compound & space group & functional & real part ε$_1$ of the complex permittivity for 633 nm light \\
\hline
Ca$_3$Al intermetallic & #62 & ML-r2SCAN & -8.4 \\
Pd$_3$Rh$_2$In$_2$ intermetallic & #12 & ML-r2SCAN & -8.0 \\